A fitted model's guesses for possibly hypothetical materials.

Formula, Space group, Theory, CIE L*
monoclinic Ba1 Te6 W1 Y2, #11, ML-r²SCAN, 62.9